# Approximate values from a learned model for materials that may not exist (not first-principles results)

We ran an ML model of an optimally tuned hybrid with spin-orbit coupling on C10H18N4O6 [P-1, #2] and found that its predicted band gap is 7.01 eV.